Machine-learning estimates, not calculations

TiAl(101) on LaGaO3(120) (orthorhombic perovskite structure) by estimated r2SCAN+rVV10 (remark: this method failed a lab check: a work of adhesion's change between two substrates) => reversible work per unit area to separate the interface into two free surfaces 2.1 J/m^2
PtAs<sub>2</sub>(100) [Pa-3] on CuRhO<sub>2</sub>(01-12) [R-3m] by estimated r2SCAN+rVV10 => work per unit area to separate the interface into two free surfaces 1.92 J/m^2
R3m GeTe(11-20) on Pnnm FeSe2(101) by estimated r2SCAN+rVV10 => work per unit area to separate the interface into two free surfaces 0.5 J/m^2
TiAl(101)–W5Si3-type Mo<sub>5</sub>Si<sub>3</sub>(101) interface by estimated r2SCAN+rVV10 (remark: this method has passed no lab check, and failed one on pairs that react) => reversible work per unit area to separate the interface into two free surfaces 4.04 J/m^2
Pm-3m CsCl(110) on Cmcm BaPdS2(110) by estimated r2SCAN+rVV10 => work per unit area to separate the interface into two free surfaces 0.42 J/m^2
InP(110) [F-43m] on SrBiO<sub>3</sub>(10-1) [P2<sub>1</sub>/c] by estimated r2SCAN+rVV10 => work per unit area to separate the interface into two free surfaces 1.95 J/m^2
Pm-3m HoHg(110) on Fm-3m RbF(100) by estimated r2SCAN+rVV10 (remark: this method failed a lab check: work of separation) => work per unit area to separate the interface into two free surfaces 0.57 J/m^2
HfSiS(001) [P4/nmm] on LaNi<sub>2</sub>(100) [Fd-3m] by estimated r2SCAN+rVV10 => work per unit area to separate the interface into two free surfaces 1.89 J/m^2
ScPd<sub>3</sub>(111) [Pm-3m] on YH<sub>2</sub>(111) [Fm-3m] by estimated r2SCAN+rVV10 => work per unit area to separate the interface into two free surfaces 2.27 J/m^2
Pt(100) [Fm-3m] on SmSF(001) [P4/nmm] by estimated r2SCAN+rVV10 (remark: this method failed a lab check: work of separation) => work per unit area to separate the interface into two free surfaces 2.14 J/m^2
Ni<sub>2</sub>B(110) [I4/mcm] on BaS<sub>3</sub>(100) [P-42<sub>1</sub>m] by estimated r2SCAN+rVV10 (remark: this method failed a lab check: work of separation) => work per unit area to separate the interface into two free surfaces 2.43 J/m^2
Fm-3m HgPo(110) on Imma BaAg2(011) by estimated r2SCAN+rVV10 => work per unit area to separate the interface into two free surfaces 1.6 J/m^2
NdZn(110) [Pm-3m] on RbSmO<sub>2</sub>(0001) [R-3m] by estimated r2SCAN+rVV10 (remark: this method failed a lab check: work of separation) => work per unit area to separate the interface into two free surfaces 0.29 J/m^2
NiB(010) [Cmcm] on LaN(100) [Fm-3m] by estimated r2SCAN+rVV10 (remark: this method failed a lab check: work of separation) => work per unit area to separate the interface into two free surfaces 1.6 J/m^2
Fd-3m LaPt2(110) on P63/mcm Zr5Si3(10-10) by estimated r2SCAN+rVV10 => work per unit area to separate the interface into two free surfaces 3.97 J/m^2
TiSi(110) [Pnma] on K<sub>3</sub>AuO(110) [Pm-3m] by estimated r2SCAN+rVV10 (remark: this method failed a lab check: work of separation) => work per unit area to separate the interface into two free surfaces 2.01 J/m^2